Properties predicted by machine learning for possibly hypothetical materials

## ISe3 [P-4m2]
ML-rev-vdW-DF2 results
formation enthalpy: 0.11 eV per atom

## Cr [Im-3m], dilute Y solute
ML-r²SCAN results
enthalpy of dissolution of the solute from its elemental form: 3.23 eV